| Crystal | Theory | Remark | Electron barrier [eV] |
|---|---|---|---|
| Ni2B on α-Ga2O3(0001) | ML-r2SCAN with HSE06 band edges | this method failed a lab check | 0.67 |